Estimated by a model fitted to DFT

At the estimated HSE06 level, a complex of interstitial H and W on the Hf sublattice at nearest-neighbour separation in ferroelectric orthorhombic HfO2 (remark: shallow levels aren't counted) shows a -1/-2 thermodynamic level (from VBM) of 4.88 eV.